Learned estimates of DFT results for materials that may not exist

When Pu on Li's site in LiBaPuO5 (space group C2/c) (in the growth that favours it most) is calculated with ML-r²SCAN with HSE06 band edges (remark: further charges may be stable), the formation energy (EF = Eg/2) is 0.87 eV. We ran ML-r²SCAN with HSE06 band edges on S on F's site in Sr6Ge2NF (space group Fm-3m) (in the growth that favours it most) (remark: further charges may be stable) and found that its formation energy (EF = Eg/2) is 0.95 eV. When Se on F's site in MnF (space group I4/mmm) (in the growth that favours it most) is calculated with ML-r²SCAN with HSE06 band edges (remark: further charges may be stable), the formation energy (EF = Eg/2) is 1.93 eV. When a vacancy on the Se sublattice in zinc selenide (space group P3₂21) (in the growth that favours it most) is calculated with ML-r²SCAN+rVV10 with HSE06 band edges (remark: further charges may be stable), the formation energy (EF = Eg/2) is 1.80 eV.